{"compound": "Ba2CaTeO6", "space_group": "#87", "method": "ML-r2SCAN", "vibrational free energy at 1000 K [meV/atom]": -275}